Machine-learning estimates, not calculations

* Y2O3 (Ia-3), Mn migration by the interstitial mechanism, bixbyite, charge +4: ML-estimated r2SCAN meta-GGA migration barrier 1.63 eV
* w-aluminum nitride, C dopant on an Al site neighboring a Be dopant on an Al site: ML-estimated HSE06 hybrid DFT E_bind for (Be_Al–C_Al) (q = 0) formed from Be_Al (q = -1) + C_Al (q = +1) (> 0 is attractive) 0.83 eV
* MgO (Fm-3m), P migration by the vacancy mechanism, rock-salt, on O's site, paired with a vacancy of O, charge -1: ML-predicted r2SCAN meta-GGA migration barrier 4.91 eV
* β-Si3N4 (P63/m), Li on Si's site next to Mg on Si's site: ML-HSE06 hybrid DFT E_bind for (Li_Si–Mg_Si) (q = 0) formed from Li_Si (q = 0) + Mg_Si (q = 0) (> 0 is attractive) 1.73 eV
* zinc blende Si₀.₅Ge₀.₅, S dopant on a Ge site neighboring a P dopant on a Ge site, ordered alloy: estimated HSE06 hybrid DFT (remark: shallow levels aren't counted) (2+/+) thermodynamic transition level above the valence band edge 0.27 eV
* β-gallium oxide, Mg dopant on a Ga site neighboring a K dopant on a Ga site: estimated HSE06 hybrid DFT (remark: shallow levels aren't counted) (+/0) thermodynamic transition level above the valence band edge 0.83 eV
* carbon (No. 227), Li interstitial neighboring Si on a lattice site: ML-predicted HSE06 hybrid DFT E_bind for neutral defects (> 0 is attractive) 0.49 eV
* rutile SnO2 (P42/mnm), Ga on Sn's site next to Sr on Sn's site: estimated HSE06 hybrid DFT E_bind for (Ga_Sn–Sr_Sn) (q = +1) formed from Ga_Sn (q = +1) + Sr_Sn (q = 0) (> 0 is attractive) 1.38 eV
* low quartz (silica), Sn dopant on a Si site neighboring a Se dopant on an O site: surrogate HSE06 hybrid DFT E_bind for (Se_O–Sn_Si) (q = -1) formed from Se_O (q = 0) + Sn_Si (q = -1) (> 0 is attractive) 0.78 eV
* cubic gallium arsenide, Ta dopant on a Ga site neighboring Ga on the As site: ML-predicted HSE06 hybrid DFT (remark: shallow levels aren't counted) (0/−) thermodynamic transition level above the valence band edge 1.21 eV
* monoclinic hafnium oxide (No. 14), Mn interstitial neighboring a Cu interstitial: ML-estimated HSE06 hybrid DFT (remark: shallow levels aren't counted) (2+/+) thermodynamic transition level below the conduction band edge 2.47 eV
* tetragonal tin monoxide (No. 129), As hopping between interstitial positions, charge state +5: ML-HSE06 hybrid DFT migration barrier 1.29 eV
* ceria (CeO2) (Fm-3m), Al on Ce's site next to Si on Ce's site: estimated HSE06 hybrid DFT (remark: shallow levels aren't counted) (0/−) thermodynamic transition level above the valence band edge 1.05 eV
* ordered ferroelectric Hf₀.₅Zr₀.₅O₂ (No. 7), Ag hopping between interstitial positions, charge state 0: ML-predicted HSE06 hybrid DFT migration barrier 1.15 eV
* cubic zinc selenide, In dopant on a Zn site neighboring a Ge dopant on a Zn site: estimated HSE06 hybrid DFT E_bind for neutral defects (> 0 is attractive) 0.19 eV
* diamond cubic Si (Fd-3m), interstitial Co next to interstitial F: ML-predicted HSE06 hybrid DFT E_bind for Fermi energy at mid-gap (> 0 is attractive) 0.48 eV
* 4H-SiC (P63mc), Sr on Si's site next to interstitial Cl: ML-HSE06 hybrid DFT E_bind for Fermi energy at the conduction band edge (> 0 is attractive) 0.28 eV
* h-BN (P63/mmc), C on B's site next to Sb on B's site: surrogate HSE06 hybrid DFT (remark: shallow levels aren't counted) (−/2−) thermodynamic transition level above the valence band edge 5.55 eV
* monoclinic zirconia (No. 14), vacancy-assisted diffusion of substitutional Cd on Zr sites, charge state -6: ML-r2SCAN meta-GGA migration barrier 2.24 eV
* rhombohedral lanthanum aluminate (No. 167), W dopant on a La site neighboring a Sr dopant on a La site: ML-estimated HSE06 hybrid DFT E_bind for (Sr_La–W_La) (q = 0) formed from Sr_La (q = -1) + W_La (q = +1) (> 0 is attractive) 0.21 eV
* rhombohedral yttrium oxyfluoride (No. 166), Cr hopping between interstitial positions, charge state +1: ML-HSE06 hybrid DFT migration barrier 2.09 eV
* bixbyite indium oxide, F interstitial neighboring a S dopant on an O site: surrogate HSE06 hybrid DFT (remark: shallow levels aren't counted) (+/−) thermodynamic transition level above the valence band edge 2.07 eV
* wurtzite beryllium oxide (No. 186), As hopping between interstitial positions, charge state +5: ML-predicted r2SCAN meta-GGA migration barrier 3.22 eV
* rutile titanium dioxide (No. 136), Mo hopping between interstitial positions, charge state +6: ML-r2SCAN meta-GGA migration barrier 1.24 eV